Estimates for ideal, clean interfaces

{"formula": "rhombohedral SrSn2As2(0001) grown on cubic TbHg(100)", "xc": "ML-predicted r2SCAN+rVV10", "work of separation per unit area [J/m²]": 1.6}
{"formula": "hexagonal Ti5Si3(10-10) grown on hexagonal MnSb(10-10)", "xc": "ML-predicted r2SCAN+rVV10", "work of separation per unit area [J/m²]": 2.7}
{"formula": "Fm-3m Cu(100) on I-42m NiSi3P4(102)", "xc": "ML-predicted r2SCAN+rVV10", "remark": "this method failed a lab check: work of separation", "work of separation per unit area [J/m²]": 2.2}
{"formula": "tetragonal Sn(110) grown on Heusler Co2FeGa(100)", "xc": "ML-predicted r2SCAN+rVV10", "work of separation per unit area [J/m²]": 2.9}
{"formula": "hexagonal Ti(10-10) grown on cementite-type Cr3C(011)", "xc": "ML-predicted r2SCAN+rVV10", "work of separation per unit area [J/m²]": 5.2}
{"formula": "hexagonal Mn5Ge3(10-10) grown on orthorhombic antiperovskite Ba3GeO(010)", "xc": "ML-predicted r2SCAN+rVV10", "remark": "this method failed a lab check: work of separation", "work of separation per unit area [J/m²]": 1.2}
{"formula": "cubic LaH2(111) grown on tetragonal ScVO4(101)", "xc": "ML-predicted r2SCAN+rVV10", "remark": "this method failed a lab check: work of separation", "work of separation per unit area [J/m²]": 1.6}
{"formula": "cubic Nb3Sn(111) grown on trigonal HfSe2(0001)", "xc": "ML-predicted r2SCAN+rVV10", "remark": "this method failed a lab check: work of separation", "work of separation per unit area [J/m²]": 1.4}
{"formula": "tetragonal Y2BiO2(001) grown on cubic Fe3O4(100)", "xc": "ML-predicted r2SCAN+rVV10", "work of separation per unit area [J/m²]": 2.9}
{"formula": "F-43m TaRuSb(110) on Pm-3m CsPbBr3(100)", "xc": "ML-predicted r2SCAN+rVV10", "work of separation per unit area [J/m²]": 1.2}
{"formula": "tetragonal CoSn2(110) grown on monoclinic Al2O3(100)", "xc": "ML-predicted r2SCAN+rVV10", "remark": "this method failed a lab check: work of separation", "work of separation per unit area [J/m²]": 0.4}
{"formula": "Co(0001)/Pd2Si(11−21) interface", "xc": "ML-predicted r2SCAN+rVV10", "remark": "this method has passed no lab check, and failed one on pairs that react", "interface separation energy [J/m²]": 3.4}
{"formula": "trigonal TiTe2(0001) grown on cubic LaB6(111)", "xc": "ML-predicted r2SCAN+rVV10", "work of separation per unit area [J/m²]": 0.6}
{"formula": "bcc Mo(111) grown on trigonal Pr2O2S(01-11)", "xc": "ML-predicted r2SCAN+rVV10", "remark": "this method failed a lab check: work of separation", "work of separation per unit area [J/m²]": 1.7}
{"formula": "cubic GaSb(100) grown on cubic CdSe(100)", "xc": "ML-predicted r2SCAN+rVV10", "work of separation per unit area [J/m²]": 1}
{"formula": "fcc Cu(110) grown on rhombohedral Ni3S2(21-31)", "xc": "ML-predicted r2SCAN+rVV10", "work of separation per unit area [J/m²]": 1.7}